Properties predicted by machine learning for materials that may not exist:

Q: What does ML-r2SCAN+rVV10 on a learned potential's paths give for Cu vacancy hopping in Bi8Cu9 [R-3m] (path: the easiest)?
A: The migration energy is 0.74 eV.

Q: What does ML-r2SCAN on a learned potential's paths give for O migration by the interstitial mechanism in Ca2Al2Cu3Se4O16 [C2/c] (charge: -2, path: the easiest)?
A: The migration energy is 0.94 eV.

Q: What does ML-r2SCAN on a learned potential's paths give for Si migration by the vacancy mechanism in VSi2 [Cmcm] (path: the easiest)?
A: The migration energy is 0.41 eV.

Q: What does ML-r2SCAN on a learned potential's paths give for Bi vacancy hopping in bismuth vanadate [Ama2] (ion charge: 1, path: the easiest)?
A: The migration energy is 1.89 eV.

Task: estimate the ML-r2SCAN on a learned potential's paths result for As vacancy hopping in As2Si2O7 [P-1] (ion charge: 3, path: the easiest).
Answer: migration energy 1.43 eV

Task: estimate the ML-HSE06 on a learned potential's paths result for O vacancy hopping in yttrium orthoaluminate [Pnma] (ion charge: -2, path: the easiest).
Answer: migration energy 0.63 eV

Task: estimate the ML-r2SCAN+rVV10 on a learned potential's paths result for Se migration by the interstitial mechanism in Hg2ZnSe3 [Cc] (path: the easiest).
Answer: migration energy 0.18 eV

Task: estimate the ML-r2SCAN on a learned potential's paths result for Mn vacancy hopping in YMnCuGe2 [I-4m2] (path: the easiest).
Answer: migration energy 1.33 eV

Q: What does ML-r2SCAN on a learned potential's paths give for N vacancy hopping in Al3AsN [R-3m] (path: the easiest)?
A: The migration energy is 2.45 eV.

Q: What does ML-r2SCAN on a learned potential's paths give for Zn interstitial migration in BaCaZnP2 [Cmc21] (path: the easiest)?
A: The migration energy is 0.67 eV.

Q: What does ML-HSE06 on a learned potential's paths give for La vacancy hopping in La8RuTa7O31N [P1] (ion charge: 3, path: the easiest)?
A: The migration energy is 2.71 eV.

Task: estimate the ML-r2SCAN on a learned potential's paths result for Pd migration by the interstitial mechanism in Sr20TiPd4Au [P1] (path: the easiest).
Answer: migration energy 0.63 eV